Estimated by a model fitted to DFT

{"compound": "tetragonal NbAs(103) grown on orthorhombic Ni2Ge(100)", "method": "estimated r2SCAN+rVV10", "work of separation [J/m²]": 2.24}
{"compound": "orthorhombic ZrGe(001) grown on hexagonal Tm(10-11)", "method": "estimated r2SCAN+rVV10", "work of separation [J/m²]": 2.67}
{"compound": "cubic YPd3(110) grown on hexagonal LaCu2(10-11)", "method": "estimated r2SCAN+rVV10", "work of separation [J/m²]": 3.32}
{"compound": "F-43m ZnS(110) on R-3m LiCoO2(10-14)", "method": "estimated r2SCAN+rVV10", "work of separation [J/m²]": 0.61}
{"compound": "hexagonal Nb4AlC3(0001) grown on rhombohedral RbErS2(0001)", "method": "estimated r2SCAN+rVV10", "remark": "this method failed a lab check: work of separation", "work of separation [J/m²]": 0.37}
{"compound": "cubic GaSb(110) grown on rhombohedral CuCrO2(1-102)", "method": "estimated r2SCAN+rVV10", "work of separation [J/m²]": 0.9}
{"compound": "R-3c Ni3C(10-14) on Fm-3m TaN(100)", "method": "estimated r2SCAN+rVV10", "work of separation [J/m²]": 3.39}
{"compound": "rhombohedral Bi2Te2S(0001) grown on hexagonal Sc2O2S(0001)", "method": "estimated r2SCAN+rVV10", "work of separation [J/m²]": 0.23}